Predictions of a model fitted to DFT:

formula	symmetry	case	method	formation energy [eV]
In8La5O24SrTh2	P-4m2, #115	V(O)^× defect, under oxygen-rich conditions	ML-DFT-r2SCAN	4.04
Mo4O3S9	P2_1/m, #11	V(S)^× defect, under sulfur-rich conditions	ML-DFT-r2SCAN	1.11
cesium silver vanadium telluride (Cs2AgVTe4)	Fddd, #70	v(Te)^× defect, under tellurium-rich conditions	ML-r²SCAN+rVV10	2.21
strontium platinum arsenide (SrPtAs)	P6_3/mmc, #194	V(Pt)^× defect, under platinum-rich conditions	ML-DFT-r2SCAN	0.95
HfZrW6N12	Cm	neutral N vacancy, N-rich	ML-DFT-r2SCAN	1.94
YHf5Zn11Co6 intermetallic	C2/m, #12	V(Hf)^× defect, under hafnium-rich conditions	ML-DFT-r2SCAN	2.93
terbium cobalt carbide (TbCoC2)	Amm2, #38	V(C)^× defect, under carbon-rich conditions	ML-DFT-r2SCAN	1.70
As4Ga6GeSe4Te	P1, #1	V(Te)^× defect, under tellurium-rich conditions	ML-DFT-r2SCAN	2.14